ML-DFT-r2SCAN gives HoZrNi in Pnma an ε_2 at 2 eV excluding the intraband (Drude) term of 18.5.